Estimated by a model fitted to DFT

{"formula": "CoAl(110) on top of TaN-terminated ε-Fe2N-structured Ta2N(−12−11)", "xc": "ML-predicted r2SCAN+rVV10", "remark": "this method has passed no lab check, and failed one on pairs that react", "reversible work per unit area to separate the interface into two free surfaces [J m-2]": 3.93}